Output of a DFT surrogate for real and hypothetical materials:

an ML model of a learned potential gives a-Ga31Te53Se16 a density of 5.11 g/cm³.
an ML model of a learned potential gives a-Si18Ga4Te72Se6 a density of 4.79 g/cm³.
an ML model of a learned potential predicts that amorphous 36.2Al2O3–35.2Y2O3–19Ga2O3–9.5TiO2 (mol%) has a density of 4.18 g/cm³.
an ML model of a learned potential gives amorphous Si63Al25La12 oxynitride with 22% N a density of 3.16 g/cm³.
an ML model of a learned potential gives a-Si21Se79 a density of 3.43 g/cm³.
an ML model of a learned potential gives amorphous Ge22Sb8As5Se27Te38 a density of 4.98 g/cm³.
an ML model of a learned potential predicts that a-Al22Sb14Te64 has a density of 5.16 g/cm³.
an ML model of a learned potential gives amorphous 27.1La2O3–49.6SiO2–23.3Al2O3 (mol%) a density of 4.12 g/cm³.
an ML model of a learned potential predicts that amorphous 73.7SiO2–11.7Al2O3–14.5TiO2 (mol%) has a density of 2.36 g/cm³.
an ML model of a learned potential gives a-As16Si14Te70 a density of 5.03 g/cm³.
an ML model of a learned potential gives a-S21As18Se61 a density of 3.74 g/cm³.
an ML model of a learned potential predicts that amorphous Ga12Ge14Te74 has a density of 5.36 g/cm³.
an ML model of a learned potential predicts that a-As10S4Se86 has a density of 4.03 g/cm³.
an ML model of a learned potential gives a-Ge16Se56Te28 a density of 4.55 g/cm³.
an ML model of a learned potential gives amorphous 80.4SiO2–11.7Y2O3–7.8SrO (mol%) a density of 2.99 g/cm³.
an ML model of a learned potential predicts that amorphous 37Ta2O5–51.9SiO2–11.1Y2O3 (mol%) has a density of 5.21 g/cm³.
an ML model of a learned potential predicts that amorphous In58Ta42 oxide has a density of 5.91 g/cm³.
an ML model of a learned potential predicts that amorphous Al52Ta41Sr7 oxynitride with 30% N has a density of 5.61 g/cm³.
an ML model of a learned potential predicts that a-Ge18Sb15Se67 has a density of 4.43 g/cm³.
an ML model of a learned potential predicts that amorphous 71.7MgO–19.6SiO2–8.7Al2O3 (mol%) has a density of 2.84 g/cm³.
an ML model of a learned potential gives amorphous 38.9Al2O3–44.4SiO2–16.7MgO (mol%) a density of 2.65 g/cm³.
an ML model of a learned potential predicts that amorphous S87Ta13 oxide has a density of 3.41 g/cm³.
an ML model of a learned potential gives a-Ge26As29Se29Si16 a density of 4.22 g/cm³.
an ML model of a learned potential gives amorphous Ga27Si19Te54 a density of 4.64 g/cm³.
an ML model of a learned potential predicts that amorphous 85.1SiO2–10.9Al2O3–4La2O3 (mol%) has a density of 2.56 g/cm³.
an ML model of a learned potential predicts that amorphous 74.2SiO2–16.4Ta2O5–9.4La2O3 (mol%) has a density of 4.19 g/cm³.
an ML model of a learned potential gives amorphous Sb14S24Se35Te27 a density of 4.64 g/cm³.
an ML model of a learned potential gives amorphous 33.6Ta2O5–50.7SiO2–15.7Al2O3 (mol%) a density of 4.50 g/cm³.
an ML model of a learned potential predicts that amorphous 67MgO–24TiO2–9SiO2 (mol%) has a density of 3.36 g/cm³.
an ML model of a learned potential predicts that amorphous Si70Sc30 oxynitride with 13% N has a density of 2.73 g/cm³.
an ML model of a learned potential gives amorphous Ge79La13Ti8 oxide a density of 3.83 g/cm³.
an ML model of a learned potential gives a-Ge19Si14Te38S29 a density of 3.82 g/cm³.